Within ML-r2SCAN, amorphous SiO2/HfO2 with an oxide layer of 50% Ag and 50% La (remark: a learned potential made the glass; this method failed a lab check; the HfO2 is largely crystalline) is found to have a threshold voltage shift of -0.872 V.